Predictions of a model fitted to DFT for real and hypothetical materials (not calculations)

crystal	symmetry	theory	predicted band gap [eV]
ordered Sr₀.₅Ca₀.₅B₂C₂	P4/mbm, No. 127	ML-HSE06	0.65
Cs₃RhO₃	P4₂2₁2, No. 94	an ML model of an optimally tuned hybrid with spin-orbit coupling	3.42
K₅Ti₃ON₅	C2, No. 5	ML-DD-r²SCANH with spin-orbit coupling	3.63
Ba₃Sc₅Ni₃Te₃S₉	P-1, No. 2	ML-GW (G₀W₀@r²SCAN)	0.66
Be₄Al₂O₇	C222₁, No. 20	ML-HSE06	8.13
Rb₁₆K₇BaBi₈Cl₄₈	Cm, No. 8	ML-HSEsol	1.01
La₅Hf₁₈Ga₅As₇	P1, No. 1	ML-HSE06	0.00
C₁₂H₁₇PaO	P2₁, No. 4	ML-HSE06	3.53
Cs₃Pu₂Br₉	P-3m1, No. 164	ML-HSE06	3.26
C₈H₉ClP₂O	P2₁, No. 4	ML-HSE06	4.48
Mg6ZrO8	C2/m	ML-HSE06	6.03
scheelite-type NH₄IO₄	-	ML-HSE06	4.58